Machine-learning estimates, not calculations

Task: estimate the ML-r2SCAN+rVV10 result for Fm-3m Cu(111) on P41212 Ti5Si4(101).
Answer: work of separation 3.15 J/m²

Q: What does ML-r2SCAN+rVV10 give for Pd4S(001) (P-42_1c) grown on P2O5(100) (Pnma) (remark: this method failed a lab check: work of separation)?
A: The work of separation is 0.51 J/m².

Q: What does ML-r2SCAN+rVV10 give for Cmcm TiSi2(010) on Fd-3m C(100) (remark: this method failed a lab check: work of separation)?
A: The work of separation is 4.9 J/m².

Q: What does ML-r2SCAN+rVV10 give for In(101)/N-ended δ-MoN-type MoN(11−20) (remark: this method has passed no lab check, and failed one on pairs that react)?
A: The work of separation is 0.9 J/m².

Q: What does ML-r2SCAN+rVV10 give for CaHI(001) (P4/nmm) grown on PrOCl(001) (P4/nmm)?
A: The work of separation is 0.37 J/m².

Task: estimate the ML-r2SCAN+rVV10 result for Sc4C3(100) (I-43d) grown on SiO2(001) (I-42d).
Answer: work of separation 3.23 J/m²

Task: estimate the ML-r2SCAN+rVV10 result for Pd13Te3(100) (Fd-3m) grown on AlSb(100) (F-43m) (remark: this method failed a lab check: work of separation).
Answer: work of separation 2.82 J/m²

Task: estimate the ML-r2SCAN+rVV10 result for SrGa4(101) (I4/mmm) grown on ScAl3C3(0001) (P6_3/mmc) (remark: this method failed a lab check: work of separation).
Answer: work of separation 2.39 J/m²

Task: estimate the ML-r2SCAN+rVV10 result for W(110) (Pm-3n) grown on Au(111) (Fm-3m).
Answer: work of separation 4.06 J/m²

Task: estimate the ML-r2SCAN+rVV10 result for Ba2Nb5O9(001) (P4/mmm) grown on ZnF2(100) (P4_2/mnm) (remark: this method failed a lab check: work of separation).
Answer: work of separation 1.25 J/m²

Task: estimate the ML-r2SCAN+rVV10 result for LaRh(010) (Cmcm) grown on Mo2B(001) (I4/mcm).
Answer: work of separation 3.01 J/m²

Q: What does ML-r2SCAN+rVV10 give for Hf2Ge(211) (I4/mcm) grown on TiSb2(101) (I4/mcm)?
A: The work of separation is 2.65 J/m².

Q: What does ML-r2SCAN+rVV10 give for YNi2(100) (Fd-3m) grown on Hf(0001) (P6_3/mmc)?
A: The work of separation is 3.69 J/m².

Q: What does ML-r2SCAN+rVV10 give for CaAg(001) (Cmcm) grown on TiSi2(111) (Fddd)?
A: The work of separation is 1.91 J/m².

Q: What does ML-r2SCAN+rVV10 give for CaCN2(01-12) (R-3m) grown on CsBr(110) (Pm-3m)?
A: The work of separation is 0.31 J/m².

Task: estimate the ML-r2SCAN+rVV10 result for P63/mmc Ru(10-11) on P6/mmm TaB2(0001).
Answer: work of separation 5.98 J/m²

Task: estimate the ML-r2SCAN+rVV10 result for Sb(0001) (R-3m) grown on Mo3B2(110) (P4/mbm).
Answer: work of separation 2.52 J/m²

Task: estimate the ML-r2SCAN+rVV10 result for Al(001)/Ga2O3(11−20) (corundum type) (remark: this method failed a lab check: a work of adhesion's change between two substrates).
Answer: work of separation 2.23 J/m²

Task: estimate the ML-r2SCAN+rVV10 result for Bi2Al4O9(010) (Pbam) grown on YFeO3(001) (Pnma).
Answer: work of separation 0.93 J/m²

Task: estimate the ML-r2SCAN+rVV10 result for Pm-3m YPd3(111) on P42/ncm AuBr(001) (remark: this method failed a lab check: work of separation).
Answer: work of separation 0.88 J/m²

Task: estimate the ML-r2SCAN+rVV10 result for Ni3S2(10-11) (R32) grown on CuAu3(100) (Pm-3m).
Answer: work of separation 2.08 J/m²

Task: estimate the ML-r2SCAN+rVV10 result for I41/amd LuPO4(110) on Cmcm Ta3N5(110).
Answer: work of separation 0.91 J/m²

Q: What does ML-r2SCAN+rVV10 give for NbRu(110) (P4/mmm) grown on Rb2CaH4(001) (I4/mmm) (remark: this method failed a lab check: work of separation)?
A: The work of separation is 1.01 J/m².

Task: estimate the ML-r2SCAN+rVV10 result for Ta5B6(010) (Cmmm) grown on Ta(110) (Im-3m).
Answer: work of separation 6.3 J/m²

Task: estimate the ML-r2SCAN+rVV10 result for FeGa3(001) (P4_2/mnm) grown on ZnTe(100) (F-43m).
Answer: work of separation 1.34 J/m²

Q: What does ML-r2SCAN+rVV10 give for NiCl2(0001) (R-3m) grown on Ba2BiSbO6(11-20) (R-3)?
A: The work of separation is 0.32 J/m².

Q: What does ML-r2SCAN+rVV10 give for Fddd BaAu2P4(001) on P-3m1 Nd2O3(0001)?
A: The work of separation is 0.86 J/m².

Q: What does ML-r2SCAN+rVV10 give for Rh2P(111) (Fm-3m) grown on Nb2B3(010) (Cmcm)?
A: The work of separation is 3.96 J/m².

Task: estimate the ML-r2SCAN+rVV10 result for TiAl3(001) (I4/mmm) grown on V2MoO8(010) (Cmm2) (remark: this method failed a lab check: work of separation).
Answer: work of separation 3.31 J/m²

Task: estimate the ML-r2SCAN+rVV10 result for TaB(111) (Cmcm) grown on HfRu(100) (Pm-3m).
Answer: work of separation 5.36 J/m²

Q: What does ML-r2SCAN+rVV10 give for P63/mmc Ta4AlC3(0001) on F-43m GaAs(111)B (remark: this method failed a lab check: work of separation)?
A: The work of separation is 3.37 J/m².

Task: estimate the ML-r2SCAN+rVV10 result for LaRh2(110) (Fd-3m) grown on TmAu(110) (Pm-3m).
Answer: work of separation 2.97 J/m²